BaSnGe₂S₆ (#20) | ML-r²SCAN+rVV10 | estimated min. direct gap (incl. SOC) 2.11 eV